Output of a DFT surrogate for possibly hypothetical materials (not first-principles results):

ML-r²SCAN with hybrid band edges run on amorphous Sr0.9Hf0.1O1.1 on GaN (remark: a learned potential made the glass; this method failed a lab check) finished: ΔE_c (Sr0.9Hf0.1O1.1 relative to GaN) = 1.20 eV
ML-r²SCAN with hybrid band edges run on Si with an a-Al2Ti2O7 overlayer (remark: a learned potential made the glass; this method failed a lab check) finished: ΔE_c (Al2Ti2O7 relative to Si) = 0.43 eV
ML-r²SCAN with hybrid band edges run on 4H-SiC with an a-Si0.6Sc0.4O1.1N0.47 overlayer (remark: a learned potential made the glass; this method failed a lab check) finished: ΔE_c (Si0.6Sc0.4O1.1N0.47 relative to 4H-SiC) = 1.58 eV
ML-r²SCAN with hybrid band edges run on InGaAs2 with an a-Sc0.9Hf0.1O1.55 overlayer (remark: a learned potential made the glass; this method failed a lab check) finished: ΔE_c (Sc0.9Hf0.1O1.55 relative to InGaAs2) = 2.78 eV
ML-r²SCAN with hybrid band edges run on GaN with an a-Dy2Sr2O5 overlayer (remark: a learned potential made the glass; this method failed a lab check; 4f levels left out) finished: ΔE_c (Dy2Sr2O5 relative to GaN) = 1.29 eV
ML-r²SCAN with hybrid band edges run on amorphous Hf0.8Zr0.2O2 on monolayer MoS2 (remark: a learned potential made the glass; this method failed a lab check) finished: ΔE_c (Hf0.8Zr0.2O2 relative to MoS2) = 2.22 eV
ML-r²SCAN with hybrid band edges run on single-layer MoTe2 with an a-PrTaO4 overlayer (remark: a learned potential made the glass; this method failed a lab check; 4f levels left out) finished: ΔE_c (PrTaO4 relative to MoTe2) = 2.02 eV
ML-r²SCAN with hybrid band edges run on single-layer MoSe2 with an a-Ba0.7La0.3O1.15 overlayer (remark: a learned potential made the glass; this method failed a lab check) finished: ΔE_c (Ba0.7La0.3O1.15 relative to MoSe2) = 2.71 eV